Formula & Symmetry & Functional & Remark & Result \\
\hline
Zr$_{6}$AuIn & Pm-3 & ML-r2SCAN & - & predicted band gap E$_{g}$ 0.00 eV \\
P63/mmc Be(0001) on P2/c ZnWO4(110) & - & ML-r²SCAN+rVV10 with HSE06 band edges & this method failed a lab check & E$_{c}$ − E$_{F}$ at the interface 0.40 eV \\
mercury in copper at 600 K & - & ML-r2SCAN & - & intergranular segregation free energy -0.53 eV \\
trigonal Ti$_{3}$O(10-10) contact on cubic C(111), lattice match 4 & - & ML-r²SCAN+rVV10 with HSE06 band edges & this method failed a lab check & E$_{c}$ − E$_{F}$ at the interface 4.04 eV \\